Learned estimates of DFT results (not first-principles results)

ML-r2SCAN meta-GGA run on tetragonal ordered Sm₃Ta₀.₄Nb₀.₆O₇ (space group P4₂/m) finished: r2SCAN high-frequency relative permittivity = 4.4
ML-r2SCAN with HSE06 band edges run on tetragonal EuGd(PO₄)₂ (space group I-4m2), Eu(Gd) center (remark: further charges may be stable) finished: E(−/0) - E_VBM = 2.9 eV
ML-r2SCAN meta-GGA run on amorphous Hf48Si31Al21 oxynitride with 28% N (remark: a learned potential made the glass) finished: total dielectric constant (electronic + ionic) = 14
ML-r2SCAN+rVV10 run on rhombohedral ScBiS₃ (space group R3c) finished: estimated band-gap energy = 1.9 eV
ML-r2SCAN+rVV10 run on P-6m2 TaN(10-10) on Pa-3 RuTe2(110) (remark: this method failed a lab check) finished: W_sep = 0.8 J/m²
ML-r2SCAN with HSE06 band edges run on AlGaN₂(000-1) contacted by LaSn₃ (remark: this method failed a lab check) finished: φBn = 2.3 eV
ML-r2SCAN+rVV10 with HSE06 band edges run on P3121 GeO2(10-11) on I4/mmm Ca2ZnN2(001) finished: barrier height for holes going from GeO₂ to Ca₂ZnN₂ = -4.0 eV
ML-r2SCAN meta-GGA run on BaRaF4 (space group Fm-3m) finished: mean linear CTE at room temperature = 18 ppm/°C
ML-r2SCAN meta-GGA run on tetragonal ordered Al₂GeSe₀.₀₆₂₅S₀.₉₃₇₅ (space group P-4) finished: hole mass = 1.1 m₀
ML-HSE06 hybrid DFT run on monoclinic RbHMoO₄ (space group P2₁/c) finished: estimated band-gap energy = 5.8 eV
ML-r2SCAN with HSE06's shift run on a-Ag₁₉Te₂₆S₅₅ (remark: a learned potential made the glass; this method failed a lab check) finished: estimated optical band gap (Tauc) = 0.7 eV
ML-r2SCAN+rVV10 run on Mg2Be6Te3Se5 (space group Pm) finished: bulk modulus K = 62 GPa